To the reader: each result here is what a machine-learned model estimates the named functional would give, not a calculation or measurement. Some random noise has been added.

In the surrogate r2SCAN description of an interstitial C atom at the interface of SiGe(001) with an overlayer of V3Ge (relaxed from COD 1538974) (remark: an idealized interface), the segregation energy (energy change on moving the dopant from inside the semiconductor to its most stable interface site) is -2.7 eV.
The surrogate r2SCAN+rVV10 functional places the work of adhesion (energy per area to part the interface into relaxed surfaces, leaving the impurity where the energy is lower) for the TiN(001)/rutile-type TiO2(100) boundary decorated with Cl at 2.5 atoms per nm² (remark: this method failed a lab check: a work of adhesion's change between two substrates) at 0.9 J/m².
As for the Al/SiGe(110) interface with the Be_Si substitutional defect (remark: an idealized interface), the segregation energy (negative when the best interface site is more stable than a site inside the semiconductor) with surrogate r2SCAN comes out at -0.4 eV.
The entry for Ag(001) deposited over 13.6 atoms of Mn per square nanometre on rock salt-type SrO(001) (remark: this method failed a lab check: a work of adhesion's change between two substrates) records the surrogate r2SCAN+rVV10 relaxed adhesion energy (work per area to split the interface, minimized over which surface keeps the impurity) as 2.1 J/m².
The surrogate HSE06 data give the binding energy for Sc2O3 containing N at a site normally held by O and interstitial Ag as nearest neighbours (remark: all defects neutral) as 3.66 eV.
Q: What is the surrogate HSE06 association energy (energy released on pairing, with all species neutral) for the 1NN complex of N at a site normally held by Ge with a vacancy on the Si sublattice in SiGe (F-43m)? A: about 2.4 eV.
The segregation energy obtained with surrogate r2SCAN for the Te_Si substitutional defect sitting between the HfGa3 (relaxed from COD 1522705) film and the Si(110) surface (remark: an idealized interface) is about -2.1 eV.
Turning to an extra Au atom between lattice sites at the plane of contact between Ti and Ge(110) (remark: an idealized interface), the surrogate r2SCAN interfacial segregation energy amounts to -3.9 eV.
For the cumulative binding energy of a dopant-vacancy complex of composition P3NV in germanium (remark: all defects neutral), surrogate HSE06 yields 5.8 eV.
